Y2Co3B4C (P3121), (10-10) surface by an ML model of the study of adsorption in HSE06+D4 (starting from r2SCAN's structures) -> adsorption energy of OH by HSE06+D4 -2.2 eV
amorphous In₂₉Ge₂₆Te₄₅ (at.%) by ML-r2SCAN with HSE06's shift (remark: a learned potential made the glass; this method failed a lab check) -> predicted Tauc gap 0.3 eV
NaPH2Se2 (C2/m) by ML-r2SCAN+rVV10 -> hole mass 1.2 m_e
ScAg₂Al₅(111) slab (No. 51) by ML-RPBE -> adsorption energy of S by RPBE -1.8 eV
Mg₃In₂O₆(100) slab (No. 11), from the bulk band edges by ML-r2SCAN meta-GGA -> ionization energy 6.1 eV
Pm-3m LiTl(100) on Fm-3m CaO(100) by ML-r2SCAN+rVV10 with HSE06 band edges (remark: this method failed a lab check) -> electron barrier 1.8 eV
amorphous Sn45W34Ga21 oxide by ML-r2SCAN+rVV10 (remark: a learned potential made the glass) -> Young's modulus 78 GPa
Be₃GaAsTe₃ (No. 156), calculated at 300 K by ML-r2SCAN meta-GGA -> isotopically pure lattice thermal conductivity 48 W/(m K)
amorphous B79Al14Hf7 oxide by ML-r2SCAN with HSE06's shift (remark: a learned potential made the glass; this method failed a lab check) -> predicted Tauc gap 6.9 eV
Rh₂SiSe₅ (No. 63) by ML-HSE06 hybrid DFT -> predicted band gap 0.3 eV
RbBaPS4 (Pnma) by ML-r2SCAN+rVV10 -> formation energy -1.4 eV/atom
U₂Re₃Si₅ (No. 128) by ML-r2SCAN meta-GGA -> phonon-limited resistivity at 300 K 168 μΩ cm
Dy₂PdGeO₆ (No. 136) by ML-HSE06, on the structure from r2SCAN0 -> electronic permittivity in HSE06 4.5
amorphous Hf₀.₉₄Si₀.₀₄Zn₀.₀₂O₀.₇₉N₀.₇₉ by ML-r2SCAN+rVV10 (remark: a learned potential made the glass) -> Young's modulus 165 GPa
ScSnAl (No. 189) by ML-r2SCAN meta-GGA -> formation energy -0.4 eV/atom
Zr₈Zn₂CoCu₅ (No. 38) by ML-r2SCAN meta-GGA -> plasma frequency 2.2 eV
Mg5Zn (P4/mmm) by ML-r2SCAN meta-GGA -> plasma frequency 7.9 eV
RbNaDy2O4 (P-1) by ML-r2SCAN meta-GGA -> mean lattice thermal conductivity with one isotope of each element at 300 K by the Boltzmann equation in r2SCAN 4 W/(m K)
a-Al₂O₃ covered by V₃Os, with 7 O/nm² at the interface by ML-r2SCAN meta-GGA (remark: a learned potential made the glass) -> unrelaxed work of separation 2.4 J/m²
CsDyW2O8 (Cm) by ML-r2SCAN meta-GGA -> static dielectric constant 13
V4Mo9N14 (P63/m) by ML-r2SCAN meta-GGA -> formation energy -0.8 eV/atom
amorphous Si8Te63S29 by ML-r2SCAN+rVV10 (remark: a learned potential made the glass) -> formation energy 0.0 eV/atom
a-ZrO₂ covered by crystalline Ag₃Re by ML-r2SCAN meta-GGA (remark: a learned potential made the glass) -> unrelaxed work of separation 0.9 J/m²
Ti(0001) coating on LaInO₃(010) (orthorhombic perovskite structure) by ML-r2SCAN+rVV10 with HSE06 band edges -> electron barrier 0.9 eV